Estimates for ideal, clean interfaces

estimated r2SCAN+rVV10 predicts that a cubic Cu3Au(100)/cubic RuAl(111) junction has an interfacial work of separation of 4.1 J m⁻².
estimated r2SCAN+rVV10 gives an orthorhombic NiSb2(010)/cubic TbMg(100) junction an interfacial work of separation of 2.74 J m⁻².
estimated r2SCAN+rVV10 gives a cubic YZn(100)/cubic ScS(100) junction an interfacial work of separation of 1.95 J m⁻².
estimated r2SCAN+rVV10 predicts that a cubic LaPb3(100)/trigonal La2O2S(0001) junction (remark: this method failed a lab check: work of separation) has an interfacial work of separation of 0.87 J m⁻².
estimated r2SCAN+rVV10 gives a cubic LuN(100)/cubic BP(110) junction an interfacial work of separation of 0.93 J m⁻².
estimated r2SCAN+rVV10 predicts that a cubic ScAl3(100)/tetragonal MnAl(001) junction has an interfacial work of separation of 4.14 J m⁻².
estimated r2SCAN+rVV10 predicts that I4/mmm In(001) on Pca21 ZrO2(100) (remark: this method failed a lab check: work of separation) has an interfacial work of separation of 0.42 J m⁻².
estimated r2SCAN+rVV10 gives a cubic ZnSe(110)/cubic NiO(100) junction an interfacial work of separation of 0.57 J m⁻².
estimated r2SCAN+rVV10 gives a tetragonal WSi2(001)/cubic CuI(100) junction (remark: this method failed a lab check: work of separation) an interfacial work of separation of 1 J m⁻².
estimated r2SCAN+rVV10 gives a cubic NdSb(100)/trigonal HfS2(0001) junction (remark: this method failed a lab check: work of separation) an interfacial work of separation of 0.57 J m⁻².
estimated r2SCAN+rVV10 predicts that a hexagonal V2AlC(0001)/trigonal PtSe2(0001) junction has an interfacial work of separation of 2.46 J m⁻².
estimated r2SCAN+rVV10 predicts that a cubic V3Ge(100)/tetragonal SnO2(110) junction (remark: this method failed a lab check: work of separation) has an interfacial work of separation of 2.89 J m⁻².